At the ML-r2SCAN+rVV10 level, single-layer WSe2 contacted by Rh(111) shows a work of adhesion W_adh for rigid separation of 1.26 J m⁻².

At the ML-r2SCAN meta-GGA level, MgRuO3 (Cmcm) shows a me* of 2.08 m0.

At the ML model of a dielectric-dependent hybrid with spin–orbit coupling level, the interface of SrZr0.25Hf0.75O3 with LaSc0.75Lu0.25O3 on SrZrO3(001) (remark: this method failed a lab check) shows a CBO (second layer relative to the first layer) of 0.55 eV.

According to ML-r2SCAN meta-GGA, Ag3LiK2F12 (P1) has a me* of 9.2 m0.

According to ML-r2SCAN meta-GGA, Ca2IrH5 (I4mm) has an effective mass of a hole (m*h) of 1.19 m0.

At the ML-r2SCAN with hybrid band edges level, a film of B0.9Ti0.1O1.13N0.28 on GaAs (remark: a learned potential made the glass; this method failed a lab check) shows an electron injection barrier of 2.55 eV.

According to ML-r2SCAN meta-GGA, the (410) surface of ZnSrLi (Pnma) has a workfunction of 2.77 eV.

At the ML-r2SCAN+rVV10 with HSE06 band edges level, single-layer HfS2 contacted by Pb(111) (remark: this method failed a lab check) shows a barrier height ΦBn of 0.25 eV.

According to ML-r2SCAN+rVV10, CsCu3HfTe4 (P21/m) has a lattice contribution to the thermal conductivity at 300 K (directional average, single isotope per element, r2SCAN + BTE) of 0.57 W/m-K.

According to ML-HSE06 hybrid DFT, NbPdCrO6 (P312) has an estimated band gap of 2.19 eV.

At the ML-r2SCAN meta-GGA level, CaBaNa (Imma) shows a mean linear CTE at 300 K of 26.3 10⁻⁶/K.

At the ML-r2SCAN meta-GGA level, the Al(Ir) alloy at 500 K shows a free energy of solute segregation to grain boundaries of -0.63 eV.

According to ML-r2SCAN with HSE06 band edges, Sc3In on GaSb(001) (remark: this method failed a lab check) has a barrier height ΦBn of 0.16 eV.

At the ML-r2SCAN+rVV10 with HSE06 band edges level, the zircon-structured YPO4(100)–CuPd(110) interface shows a barrier height ΦBn of 4.00 eV.

According to ML-r2SCAN+rVV10, the ReCl3 bilayer (remark: this method failed a lab check) has an energy per unit area required to separate the layers of 0.219 J m⁻².

At the ML-HSEsol level, Gd2PbSe4 (P2/m) shows an estimated band gap of 2.16 eV.

At the ML-r2SCAN meta-GGA level, a-Hf-Bi-Si-O (cation ratio Hf:Bi:Si = 66:17:17) (remark: a learned potential made the glass) shows a low-frequency dielectric constant of 17.1.

According to ML-r2SCAN meta-GGA, RbLi7Si2O8 (C2/m) has a compression modulus of 74 GPa.

According to ML-r2SCAN+rVV10, a-Si31.6Al11.7O8.5N48.2 (remark: a learned potential made the glass) has a gravimetric density of 3.03 g/cm^3.

According to ML-r2SCAN meta-GGA, Na2HgPdF6 (R3m) (remark: without LO-TO splitting) has a highest phonon wavenumber at q = 0 (without LO–TO splitting) of 476 cm^-1.

At the ML-r2SCAN meta-GGA level, the (210) surface of BiRb3Se3 (P2_13) shows a surface energy γ of 0.26 J m⁻².

At the ML-r2SCAN meta-GGA level, Rh4Fe2Sr3O15 (Cc) shows a compression modulus of 121 GPa.

According to ML-HSE06 with spin–orbit coupling, In0.25Ga0.75As/In0.6875Ga0.3125P0.6875Sb0.3125 on InP(001) (remark: this method failed a lab check) has a CBO (second layer relative to the first layer) of 0.29 eV.

At the ML-HSE06 with spin-orbit coupling where it matters, over all directions level, Ga14Ca7CO30 (C2/c) shows a me* of 0.41 m0.